Predictions of a model fitted to DFT.

[ML-r2SCAN] Cd2MoO4(SeO3) [C2/m, no. 12]: hole mass = 4 m_e